Values estimated by a neural network for possibly hypothetical materials (not simulated directly):

## IrRb₆O₆ (R3̄, No. 148)
ML-r²SCAN results
estimated band gap: 0.8 eV

## GaPt₉Sc₂ (P4/mmm, No. 123)
ML-r²SCAN results
estimated band gap: 0.0 eV

## Cd₃SiAs₆ (Pnn2, No. 34)
ML-r²SCAN+rVV10 results
estimated band gap: 0.8 eV

## Ge₃MoO₆ (P312, No. 149)
ML-r²SCAN+U results
estimated band gap: 2.3 eV

## VYAs (P2₁/m, No. 11)
ML-r²SCAN results
estimated band gap: 0.0 eV

## CoBa₃N₂F (P4/mmm, No. 123)
ML-rev-vdW-DF2 results
estimated band gap: 0.0 eV

## NaEr4Ge4 (F4132)
ML-r²SCAN results
remark: 4f levels left out
estimated band gap: 0.0 eV

## NiP₂TeO₈ (P2₁/m, No. 11)
ML-r²SCAN+U results
estimated band gap: 3.9 eV